| Crystal | Space group | Functional | Electron density-of-states effective mass [m_0] |
|---|---|---|---|
| AgGaSTe | I212121 | ML-r2SCAN+rVV10 | 0.13 |
| CsInO2 | I-42d | ML-r2SCAN | 0.3 |
| AtFrMnO11Pu2 | Pca21 | ML-r2SCAN+U | 6 |
| RbAlO2 | Fd-3m | ML-r2SCAN | 0.4 |
| AgBCd2S4 | Pmn21 | ML-r2SCAN | 0.22 |
| CoN6Nb3O24 | P1 | ML-r2SCAN+U | 15 |
| C6H4RaN2O5 | P-1 | ML-r2SCAN+rVV10 | 8 |
| Fe6Mg3O24Os2W4 | P-1 | ML-r2SCAN | 7 |
| Ag3O4Pa | P2/c | ML-r2SCAN | 1.0 |
| P24H16Cu4N30 | P-1 | ML-r2SCAN+rVV10 | 11 |
| Ag4SiP8 | I41/a | ML-r2SCAN | 0.7 |
| Bi8S9Se3 | Cmcm | ML-r2SCAN | 0.4 |
| NpO5P | P21/m | ML-r2SCAN+rVV10 | 10 |
| C13H13PO2S | P21 | ML-r2SCAN+rVV10 | 7 |
| La6Nd2O10NF | P2/m | ML-r2SCAN | 1.8 |
| nickel metasilicate | R-3 | ML-r2SCAN+U | 20 |
| CrO8RbS2 | R-3m | ML-r2SCAN+U | 14 |
| C16H16ClNO3S | P21 | ML-r2SCAN | 8 |
| BaC2CoO6 | R-3 | ML-r2SCAN+U | 9 |
| Cs6Hf2Be9I4Cl28 | C2/m | ML-r2SCAN+rVV10 | 12 |
| Br2ClRbSr | P-1 | ML-r2SCAN+rVV10 | 0.4 |
| GaN4PZn2 | I-4 | ML-r2SCAN | 0.3 |
| FrTlZrF6 | P312 | ML-r2SCAN | 1.1 |
| Br2CaHgI2 | C2/m | ML-r2SCAN+rVV10 | 0.6 |